ScCu3MoW3F24 in P-1; ML-r2SCAN+U; me*: 10 m_0
K1 Na1 Pd1 S2 in Imm2; ML-r2SCAN+rVV10; me*: 0.7 m_0
SrCa2Tl2VCl10 in Cc; ML-r2SCAN+U+rVV10; me*: 5 m_0
CaPbO3 in Pnma; ML-r²SCAN; me*: 0.4 m_0
O6 Pa1 Pb2 Sc1 in R3; ML-r2SCAN+rVV10; me*: 11 m_0
C12H10FSO2Ru in P-1; ML-r2SCAN+rVV10; me*: 8 m_0
Sc3Ti4InO14 in P-1; ML-r²SCAN; me*: 4 m_0
B2 Mo1 S4 in P-6; ML-r2SCAN+rVV10; me*: 0.7 m_0
F14 Lu2 P1 Pb1 Rb1 in P1; ML-r²SCAN; me*: 2.7 m_0
Cs1 F6 Ga1 Mn1 in Imma; ML-r2SCAN+U; me*: 0.5 m_0
Be1 Bi1 Ho1 O9 V2 in P21; ML-r2SCAN+rVV10; me*: 4 m_0
C10H16Br3HgN in P-1; ML-r2SCAN+rVV10; me*: 2.3 m_0
Ba1 Ca3 H24 Sr8 in P-1; ML-r²SCAN; me*: 1.0 m_0
P2 Rb1 Sc1 Se7 in C2; ML-r2SCAN+rVV10; me*: 0.6 m_0
At1 Ca1 O2 Sb1 in Cmcm; ML-r²SCAN; me*: 0.6 m_0
C2 O6 Pt1 Rb2 in C2/m; ML-r²SCAN; me*: 1.0 m_0
Cu2 Rb2 Se4 Ti1 in P42/mcm; ML-r2SCAN+rVV10; me*: 1.1 m_0
Li2 Mo4 O13 in R-3; ML-r²SCAN; me*: 6 m_0
Mn1 Se5 Zn4 in C2/m; ML-r²SCAN; me*: 0.19 m_0
Cu2 In1 S4 V1 in Ama2; ML-r²SCAN; me*: 4 m_0
C6H10INO2 in P-1; ML-r2SCAN+rVV10; me*: 6 m_0
F2 I2 Rb2 Sr1 in I4/mmm; ML-r2SCAN+rVV10; me*: 0.4 m_0
H15 La3 Ru1 Zn2 in Cmcm; ML-r²SCAN; me*: 1.1 m_0
NaSbTe2 in R-3m; ML-r2SCAN+rVV10; me*: 0.18 m_0